Formula & Symmetry & System & Method & Result \\
\hline
UH₃₀C₂₆N₈O₁₄ & P1̄ & - & ML-r2SCAN & mean lattice thermal conductivity with one isotope of each element at 300 K by the Boltzmann equation in r2SCAN 1.57 W/(m K) \\
Mg$_4$Ti$_5$NiBi$_2$O$_{18}$ & No. 4 & T = 300 K & ML-r2SCAN & isotopically pure lattice thermal conductivity 3.09 W/(m K) \\
Cs$_4$Mn$_3$Co$_3$Cu$_2$O$_{12}$ & No. 5 & T = 300 K & ML-r²SCAN+U & isotopically pure lattice thermal conductivity 1.54 W/(m K) \\
SrCu$_2$GeS$_4$ & No. 31 & T = 300 K & ML-r2SCAN & isotopically pure lattice thermal conductivity 1.41 W/(m K) \\
Si$_5$Se$_6$ & No. 216 & temperature: 300 & ML-r2SCAN & mean lattice thermal conductivity with one isotope of each element at 300 K by the Boltzmann equation in r2SCAN 2.25 W/(m K) \\
Ag$_2$SnTe$_3$ & No. 36 & temperature: 300 & ML-r²SCAN+rVV10 & mean lattice thermal conductivity with one isotope of each element at 300 K by the Boltzmann equation in r2SCAN 0.60 W/(m K) \\
Li$_2$MgCrRe$_2$B$_6$Sb$_{12}$ & No. 36 & - & ML-r2SCAN & mean lattice thermal conductivity with one isotope of each element at 300 K by the Boltzmann equation in r2SCAN 4.5 W/(m K) \\
LaP$_3$O$_9$ & No. 9 & T = 300 K & ML-r²SCAN+U & isotopically pure lattice thermal conductivity 0.99 W/(m K) \\
SrPbO$_2$ & No. 11 & - & ML-r²SCAN+rVV10 & mean lattice thermal conductivity with one isotope of each element at 300 K by the Boltzmann equation in r2SCAN 4.8 W/(m K) \\
BaGeK$_{2}$Te$_{4}$ & R3c & temperature: 300 & ML-r²SCAN+rVV10 & mean lattice thermal conductivity with one isotope of each element at 300 K by the Boltzmann equation in r2SCAN 0.34 W/(m K) \\
CuAl4Sb3Te2 & I-4m2 & at 300 K & ML-r2SCAN & isotopically pure lattice thermal conductivity 15.7 W/(m K) \\
IrSbSe$_4$ & No. 14 & T = 300 K & ML-r²SCAN+rVV10 & isotopically pure lattice thermal conductivity 9.4 W/(m K) \\
Na2SO4 & Fddd & at 300 K & ML-r2SCAN & isotopically pure lattice thermal conductivity 1.85 W/(m K) \\
NaLiCaNiO$_3$ & No. 160 & - & ML-r2SCAN & mean lattice thermal conductivity with one isotope of each element at 300 K by the Boltzmann equation in r2SCAN 7.4 W/(m K) \\
Sr$_2$Fe$_2$O$_5$ & No. 62 & T = 300 K & ML-r²SCAN+U & isotopically pure lattice thermal conductivity 2.94 W/(m K) \\
BaTe$_3$ & No. 113 & T = 300 K & ML-r²SCAN+rVV10 & isotopically pure lattice thermal conductivity 0.81 W/(m K) \\
orthorhombic perovskite NdScO$_3$ & - & T = 300 K & ML-r2SCAN & isotopically pure lattice thermal conductivity 5.4 W/(m K) \\
Rb3Na3Ca2Si6Sb2O22 & Pm & at 300 K & ML-r2SCAN & isotopically pure lattice thermal conductivity 1.34 W/(m K) \\
HgAlGaTe$_4$ & No. 5 & - & ML-r²SCAN+rVV10 & mean lattice thermal conductivity with one isotope of each element at 300 K by the Boltzmann equation in r2SCAN 1.74 W/(m K) \\
C10H10N4O & C2 & at 300 K & ML-r2SCAN & isotopically pure lattice thermal conductivity 1.86 W/(m K) \\
PdNiPtO$_4$ & No. 74 & T = 300 K & ML-r²SCAN+U & isotopically pure lattice thermal conductivity 26.0 W/(m K) \\
TiAl2Zn2Co3Se9 & Cm & at 300 K & ML-r2SCAN & isotopically pure lattice thermal conductivity 5.9 W/(m K) \\
Ga$_2$Ag$_2$Ge$_2$P$_2$S$_7$ & No. 156 & T = 300 K & ML-r²SCAN+rVV10 & isotopically pure lattice thermal conductivity 1.56 W/(m K) \\
SrCaAs2O7 & C2/m & at 300 K & ML-r2SCAN & isotopically pure lattice thermal conductivity 1.63 W/(m K) \\